ML estimates for known or invented materials

[ML-r2SCAN] lithium tantalate (001) surface in Pnma: VBM depth below vacuum = 7.0 eV
[ML-DD-RSH-CAM with spin-orbit coupling] Mg3Be2Zn5Ge10N20 in C2/m: predicted band gap Eg = 3.7 eV